Estimates, from a fitted model

material=Ni5Al4Rb2O12, property=ML-estimated heat conductivity, value=0.0473 W/(cm K)